| compound | space group | system | functional | remark | result |
|---|---|---|---|---|---|
| Mn2GeCl6(001) | C2/m, No. 12 | from the bulk band edges | ML-r²SCAN+U+rVV10 | - | valence band maximum below the vacuum level 6.74 eV |
| melt-quenched amorphous Zn–Al–W–O (22.2 at.% Zn, 11.3 at.% Al, 6.9 at.% W and 59.7 at.% O) | - | - | ML-r²SCAN+rVV10 | a learned potential made the glass | Young modulus 84 GPa |
| tetragonal tristrontium silicate (101) with a cubic sodium chloride (110) overlayer | - | - | ML-r²SCAN+rVV10 | this method failed a lab check | ideal work of separation (W_sep) 0.87 J/m2 |
| SrNa4As3(112) | P4/mmm, No. 123 | - | ML-r²SCAN | - | work function Φ 2.72 eV |
| RbTa8N4S8 | R3m, No. 160 | - | ML-r²SCAN | - | formation energy -1.30 eV/atom |
| ZnNb2 | P-3m1, No. 164 | - | ML-r²SCAN, quasi-harmonic to first order | - | direction-averaged linear expansion coefficient αL(300 K) computed with the r2SCAN functional 9.0 10⁻⁶/K |
| melt-quenched amorphous Ta–Bi–La–Si–O (16.1 at.% Ta, 10.2 at.% Bi, 3.6 at.% La, 3 at.% Si and 67.1 at.% O) | - | - | ML-r²SCAN+rVV10 | a learned potential made the glass | density (d) 7.54 g/cm^3 |
| Ti6C5N | C2/m, No. 12 | - | ML-r²SCAN | - | resistivity ρ at 300 K 13.4 μΩ·cm |